Output of a DFT surrogate for materials that may not exist:

ML-DFT-r2SCAN run on PtZn6 (Fm-3m) finished: interband ε2 (0.5 eV) = 57